Estimated by a model fitted to DFT

compound & functional & work of separation W_sep [J/m²] \\
\hline
Ti3AlC2(0001) deposited on Ta2N(0001) & ML-predicted r2SCAN+rVV10 & 6.16 \\